TlIO3 (R3m), interstitial O
functional: ML-r²SCAN with HSE06 band edges
remark: further charges may be stable
(+/0) thermodynamic transition level above the valence band edge: 0.86 eV

orthorhombic Pd$_{2}$B(101) on monoclinic TiS$_{3}$(001)
functional: ML-r²SCAN+rVV10
remark: this method failed a lab check
work of separation W$_{sep}$: 0.96 J/m^2

Co2Ge3O8 (C2/m)
functional: ML-r²SCAN, quasi-harmonic to first order
r2SCAN-calculated average linear thermal expansivity at room temperature: 6.8 ppm/°C

Cl4 Mg1 Na2(110) surface (Fd$\bar{3}$m)
functional: ML-DFT (r2SCAN)
specific surface energy: 0.32 J/m^2

β-Ga$_{1.25}$Al$_{0.75}$O$_{3}$/β-Ga$_{1.75}$In$_{0.25}$O$_{3}$, (010) orientation, at the in-plane lattice constant of β-Al$_{1.25}$Ga$_{0.75}$O$_{3}$
functional: an ML model of a dielectric-dependent hybrid with spin–orbit coupling
remark: this method failed a lab check
ΔE$_{v}$ (β-Al$_{0.75}$Ga$_{1.25}$O$_{3}$ relative to β-In$_{0.25}$Ga$_{1.75}$O$_{3}$): 0.00 eV

Fe2 S8 Si1 Zn3 (P$\bar{4}$), T/K = 300
functional: ML-DFT (r2SCAN)
lattice thermal conductivity without isotope scattering: 9.1 W/m·K

Sr2ScGaAg5Bi4As (Cmm2), (221) surface
functional: ML-DFT (r2SCAN)
specific surface energy: 0.55 J/m^2

Hg3 Mg8 Ru1 S12(001) surface (P1)
functional: ML-BEEF-vdW, on RPBE's structures
H adsorption energy (BEEF-vdW): 0.15 eV

Mg1 Sr1 Y1 (C2/m)
functional: ML-DFT (r2SCAN)
bare plasma frequency ω$_{pl}$: 2.24 eV

BaRaH$_{30}$C$_{20}$N$_{18}$ (P1)
functional: ML-r²SCAN+rVV10
m$_{h}$: 10.5 m_e

ZnZrTeO6 (P-31c)
functional: ML-r²SCAN+U
bulk elastic modulus: 133 GPa

Ca3 N2 (R32), N self-interstitial (N$_{\mathrm{i}}$)
functional: ML-r²SCAN with HSE06 band edges
remark: further charges may be stable
acceptor ionization energy (0/-): 1.45 eV

Al3 Cu1 Mn1 Pt1 Ta1 (Pm), Cu–Mn antisite pair, charge: 0
functional: ML-DFT (r2SCAN)
formation energy of a close antisite pair: -0.09 eV

PaO2(OH)·3H2O (P-1)
functional: ML-hybrid DFT (HSE06)
predicted energy gap: 5.19 eV

Ta2Mo3As6O23 (R-3m), (0001) surface
functional: ML-DFT-PBEsol
ionization potential: 6.79 eV

Ag4 Au6 Ba2 Ga14 In5(01$\bar{1}$2) surface (R3)
functional: ML-DFT (r2SCAN)
WF: 3.87 eV

YPd3O4 (P4mm), (001) surface
functional: ML-DFT (r2SCAN)
specific surface energy: 1.39 J/m^2

NaBa3Sm3Si6O20 (C2/c)
functional: ML-hybrid DFT (HSE06)
high-frequency dielectric constant: 2.90

a-Ta$_{2}$O$_{5}$-Al$_{2}$O$_{3}$-Y$_{2}$O$_{3}$ (17 mol% Al$_{2}$O$_{3}$ and 14 mol% Y$_{2}$O$_{3}$, balance Ta$_{2}$O$_{5}$)
functional: ML-r²SCAN+rVV10
remark: a learned potential made the glass
elastic modulus: 98 GPa

Ba2Ir2Cu (Immm), neutral Ba vacancy, Ba-rich
functional: ML-DFT (r2SCAN)
formation enthalpy: 1.74 eV

Cd3 Mg1 Na4 Sb4 (P$\bar{4}$2m)
functional: ML-DFT (r2SCAN)
high-frequency dielectric constant ε$_{∞}$ (r2SCAN): 11.1

amorphous Fe61B17Co15Ta7
functional: ML-DFT (r2SCAN)
remark: a learned potential made the glass
formation energy E$_{f}$: 0.03 eV/atom

film of tetragonal NbP(101) on orthorhombic InGaN$_{2}$(010) [wurtzite (10-10)], fit 3
functional: ML-r²SCAN+rVV10 with HSE06 band edges
remark: this method failed a lab check
electron Schottky barrier: -0.16 eV

BaMg3Sc2Ta2O12 (Pn-3)
functional: ML-DFT (r2SCAN)
high-frequency dielectric constant: 4.23

Cu1 O32 W8 Y5 (C2)
functional: ML-DFT (r2SCAN)
m$_{h}$: 12.9 m_e

Mg1 Te4 Zn3 (P$\bar{4}$3m), antisite Zn on the Te sublattice (Zn$_{\mathrm{Te}}$), under the most favorable growth conditions for the defect
functional: ML-r²SCAN with HSE06 band edges
remark: further charges may be stable
midgap formation energy: 2.89 eV

F8 Fe2 Mn1 O8 P2 V2 (P$\bar{1}$)
functional: ML-r²SCAN+U
electron band mass: 15.7 m_e

Ba2Pr3In2Si2I7N8 (C2/c)
functional: ML-DFT (r2SCAN)
static dielectric constant ε$_{0}$: 14.3

Mn1 Ni30 Si9(211) surface (C2/m)
functional: ML-BEEF-vdW, on RPBE's structures
N adsorption energy (BEEF-vdW): -0.35 eV

Nb$_{3}$Cr in contact with amorphous Al$_{2}$O$_{3}$
functional: ML-DFT (r2SCAN)
remark: a learned potential made the glass
unrelaxed work of adhesion: 2.76 J/m^2

NbIrCu (Pbam), (110) surface
functional: ML-DFT (r2SCAN)
WF: 4.46 eV

Ga2 Ir3 La3(130) surface (Cmcm)
functional: ML-RPBE
RPBE adsorption energy of H: -0.61 eV